Estimated by a model fitted to DFT

Formula, Space group, Case, Theory, Remark, Result
rhombohedral LiTaO3, -, Pd(i)^0, ML-predicted r2SCAN, -, migration barrier 0.69 eV
diamond-cubic Ge, Fd-3m, complex of the C-on-Ge substitution and the F_Ge substitutional defect at nearest-neighbour separation, surrogate HSE06, shallow levels aren't counted, -2/-3 level relative to the VBM 0.75 eV
zinc-blende boron monoarsenide, -, "interstitial vanadium diffusion, +1 charge state", surrogate r²SCAN, -, migration barrier 2.4 eV
β-Si3N4, -, Sb_Si-Sn_Si complex, ML-HSE06, shallow levels aren't counted, transition level above valence band (-1/-3) 4.57 eV
C, Fd-3m, nearest-neighbor pair of substitutional Ga on the C sublattice and B replacing a C atom, ML-HSE06, shallow levels aren't counted, E_C − ε(+1/0) 5.17 eV
HfZrO4, Pc, "Y_Zr-Li_i complex, an ordered alloy", estimated HSE06, -, pair binding energy at total charge +1 0.1 eV
α-quartz SiO2, -, complex of interstitial H and a N interstitial, surrogate HSE06, -, binding energy of the complex formed via H_i(-1) + N_i(-1) → H_i–N_i(-2) -0.45 eV
HfO2, Pca21, Na_Hf-V_O pair, ML-HSE06, -, neutral binding energy 6.8 eV
wurtzite ZnO, P63mc, Cl at a site normally held by O immediately neighbouring one Ti atom in place of a host Zn atom, estimated HSE06, -, binding energy (positive if they attract) (Cl_O(+1) + Ti_Zn(+2) → Cl_O–Ti_Zn(+3)) -1.26 eV
cubic Y2O3, Ia-3, Al on Y's site next to P on Y's site, surrogate HSE06, shallow levels aren't counted, +3/+2 charge-state transition energy above the VBM 0.59 eV
tetragonal SrTiO3, I4/mcm, Sr_Ti-K_i complex, ML-estimated HSE06, shallow levels aren't counted, thermodynamic +2/+1 level above the valence band 0.52 eV
wurtzite GaN, -, substitutional lithium on the gallium sublattice paired with strontium replacing a gallium atom, surrogate HSE06, -, association energy for Li_Ga(-1) + Sr_Ga(-1) → Li_Ga–Sr_Ga(-2) 0.3 eV
anatase (TiO2), -, nearest-neighbour configuration of As at a site normally held by O and Mg on the Ti sublattice, surrogate HSE06, shallow levels aren't counted, E(+1/0) − E_VBM 2.73 eV
zinc-blende InP, -, S in place of one P atom beside a Li atom occupying an In site, surrogate HSE06, -, E_B (neutral) 2 eV
Al2O3, -, "P_O bound to a nearest-neighbour O vacancy, q = -1, corundum", ML-predicted r2SCAN, -, activation energy for migration 4.84 eV
monoclinic ZrO2, P21/c, F_O-In_Zr complex, ML-estimated HSE06, -, binding energy of the neutral pair 4.96 eV
zinc-blende GaSb, F-43m, nearest-neighbour configuration of Ta occupying one Ga site and Ni at a site normally held by Ga, surrogate HSE06, -, binding energy (Fermi level at mid-gap) 0.01 eV
β-Ga2O3, -, Mo_Ga-S_O pair, ML-predicted HSE06, -, binding energy of the neutral pair 0.06 eV
2H-MoS2, P63/mmc, Hf on the Mo site paired with a Sc_Mo substitution, ML-estimated HSE06, shallow levels aren't counted, -1/-2 ionization level above the VBM 0.5 eV
wurtzite AlN, -, nearest-neighbor pair of a Re atom occupying an Al site and Nb replacing an Al atom, ML-predicted HSE06, shallow levels aren't counted, transition level above valence band (+1/0) 3.7 eV
hexagonal La2O3, P-3m1, Ga_La-N_O complex, surrogate HSE06, -, binding energy (positive if they attract) (Ga_La(0) + N_O(-1) → Ga_La–N_O(-1)) 0.4 eV
zinc-blende SiGe, -, "Co at a Ge site next to a Ge vacancy, an ordered alloy", estimated HSE06, shallow levels aren't counted, location of ε(-1/-2) above the valence band edge 0.82 eV
2H-WS2, -, substitutional N on the S site immediately neighbouring one B atom in place of a host W atom, ML-estimated HSE06, -, binding energy (positive if they attract) (B_W(-1) + N_S(-1) → B_W–N_S(-2)) -0.57 eV
4H-SiC, -, nearest-neighbor pair of a Nb_C substitution and Ga replacing a C atom, surrogate HSE06, -, charge-conserving binding energy for Ga_C(+1) + Nb_C(+1) → Ga_C–Nb_C(+2) 0.61 eV